Machine-learning estimates, not calculations

formula	symmetry	case	functional	result
rock-salt magnesia	-	complex of Be in an interstitial position and a Ga-on-Mg substitution	estimated HSE06	association energy (positive means attraction) for Ga_Mg^• + Be_i^× → (Ga_Mg–Be_i)^• 1.59 eV
h-boron nitride	P6_3/mmc	complex of a Sr-on-B substitution and a S-on-N substitution	ML-estimated HSE06	association energy (positive means attraction) for neutral defects 4.83 eV
hafnon (hafnium orthosilicate)	-	complex of a Hf vacancy and a Re-on-Si substitution	ML-estimated HSE06	association energy (positive means attraction) for Re_Si^••• + V_Hf′ → (Re_Si–V_Hf)^•• 2.11 eV
low quartz (silicon dioxide)	-	complex of an Y-on-Si substitution and a Mg-on-Si substitution	surrogate HSE06	association energy (positive means attraction) for Mg_Si^• + Y_Si^× → (Mg_Si–Y_Si)^• 2.76 eV
bixbyite indium(III) oxide	-	complex of Co in an interstitial position and a C-on-O substitution	ML-estimated HSE06	association energy (positive means attraction) for C_O^•• + Co_i^• + 2 e⁻ → (C_O–Co_i)^• 0.91 eV
4H-silicon carbide	P6_3mc	complex of O in an interstitial position and a Lu-on-C substitution	ML-predicted HSE06	association energy (positive means attraction) for EF = Ev + Eg/2 1.8 eV
zinc-blende gallium(III) arsenide	F-43m	complex of a Ta-on-Ga substitution and a Se-on-As substitution	surrogate HSE06	association energy (positive means attraction) for neutral defects 0.33 eV
c-silicon	-	complex of a substitutional Ge dopant and a substitutional Ag dopant	estimated HSE06	association energy (positive means attraction) for neutral defects 0.11 eV
baddeleyite-type hafnia	-	complex of a Sc-on-Hf substitution and an As-on-O substitution	ML-estimated HSE06	association energy (positive means attraction) for As_O′ + Sc_Hf′ → (As_O–Sc_Hf)′′ -0.12 eV
zinc-blende InP	F-43m	Ca on In's site next to P on In's site	ML-HSE06	association energy (positive means attraction) for neutral defects 1.59 eV
rutile stannic oxide	-	complex of a Sn vacancy and a Si-on-O substitution	estimated HSE06	association energy (positive means attraction) for Si_O^• + V_Sn′ → (Si_O–V_Sn)^× 7.51 eV
baddeleyite (zirconium dioxide)	-	complex of a W-on-Zr substitution and a Ga-on-Zr substitution	surrogate HSE06	association energy (positive means attraction) for n-type limit, EF = Ec 0.01 eV
wurtzite GaN	P63mc	O on N's site next to P on Ga's site	ML-estimated HSE06	association energy (positive means attraction) for O_N^• + P_Ga^•• → (O_N–P_Ga)^••• -1.45 eV
CuAu-type As2GaIn	-	complex of an As vacancy and a Ba-on-In substitution, alloy with ordered site occupancy	ML-HSE06	association energy (positive means attraction) for neutral defects 1.56 eV
β-gallium(III) oxide	C2/m	complex of a Zn-on-Ga substitution and a Ge-on-Ga substitution	ML-HSE06	association energy (positive means attraction) for Fermi level at the host's own trapped hole's level -0.19 eV
fluorite cerium dioxide	-	complex of a N-on-O substitution and a F-on-O substitution	ML-HSE06	association energy (positive means attraction) for EF = Ev + Eg/2 0.28 eV